ML-r²SCAN+rVV10 with HSE06 band edges predicts that a Pt₃Sn(111) coating on LiF(110) has an n-type Schottky barrier height of 6.30 eV. ML-r²SCAN+rVV10 with HSE06 band edges gives Ag(001) on MgF2(101) (rutile structure) an n-type Schottky barrier height of 2.90 eV. ML-r²SCAN+rVV10 with HSE06 band edges gives RuAl(110) on LaOCl(001) (matlockite structure) an n-type Schottky barrier height of 1.74 eV. ML-r²SCAN+rVV10 with HSE06 band edges predicts that a TiAl(101) coating on CaMoO₄(001) has an n-type Schottky barrier height of 0.48 eV. ML-r²SCAN+rVV10 with HSE06 band edges gives a W(110) coating on BaWO₄(001) an n-type Schottky barrier height of 1.81 eV. ML-r²SCAN+rVV10 with HSE06 band edges gives a Zn(0001) coating on CaTiO₃(001) an n-type Schottky barrier height of 0.25 eV. ML-r²SCAN+rVV10 with HSE06 band edges gives a Cu₃Au(111) coating on Nb₂O₅(100) an n-type Schottky barrier height of 0.33 eV. ML-r²SCAN+rVV10 with HSE06 band edges gives W(110) on LaScO3(010) (orthorhombic perovskite structure) an n-type Schottky barrier height of 2.29 eV. ML-r²SCAN+rVV10 with HSE06 band edges gives an Au(111) coating on Li₃PO₄(010) an n-type Schottky barrier height of 5.16 eV. ML-r²SCAN+rVV10 with HSE06 band edges gives a Zr(0001) coating on LaAlO₃(101̄0) an n-type Schottky barrier height of 1.21 eV. ML-r²SCAN+rVV10 with HSE06 band edges predicts that Cu3Au(111) on GaN(11−20) (wurtzite structure) has an n-type Schottky barrier height of 1.40 eV. ML-r²SCAN+rVV10 with HSE06 band edges predicts that a Mg(0001) coating on Ta₃N₅(110) has an n-type Schottky barrier height of 0.18 eV. ML-r²SCAN+rVV10 with HSE06 band edges gives a Pb(111) coating on LiNbO₃(112̄0) an n-type Schottky barrier height of 0.63 eV. ML-r²SCAN+rVV10 with HSE06 band edges gives a Re(0001) coating on NaCl(001) an n-type Schottky barrier height of 2.85 eV. ML-r²SCAN+rVV10 with HSE06 band edges gives a CuPd(110) coating on α-silicon nitride-type Si₃N₄(0001) an n-type Schottky barrier height of 4.19 eV. ML-r²SCAN+rVV10 with HSE06 band edges predicts that a Re(0001) coating on ThO₂(111) has an n-type Schottky barrier height of 2.26 eV. ML-r²SCAN+rVV10 with HSE06 band edges gives a Pd(111) coating on Na₂O(110) an n-type Schottky barrier height of 1.42 eV. ML-r²SCAN+rVV10 with HSE06 band edges gives Cu(111) on BeO(10−10) (wurtzite structure) an n-type Schottky barrier height of 5.34 eV. ML-r²SCAN+rVV10 with HSE06 band edges predicts that a Bi(0001) coating on ZrSiO₄(100) has an n-type Schottky barrier height of 1.91 eV. ML-r²SCAN+rVV10 with HSE06 band edges gives a Sb(0001) coating on Hf-terminated SrHfO₃(010) an n-type Schottky barrier height of 3.36 eV. ML-r²SCAN+rVV10 with HSE06 band edges gives a Ti(0001) coating on BeO(112̄0) an n-type Schottky barrier height of 4.50 eV. ML-r²SCAN+rVV10 with HSE06 band edges predicts that a K(110) coating on NaCl(001) has an n-type Schottky barrier height of 0.93 eV. ML-r²SCAN+rVV10 with HSE06 band edges predicts that a Pt(111) coating on Sc₂O₃(110) has an n-type Schottky barrier height of 3.06 eV. ML-r²SCAN+rVV10 with HSE06 band edges predicts that a Pd(001) coating on MgTiO₃(0001) has an n-type Schottky barrier height of 2.52 eV.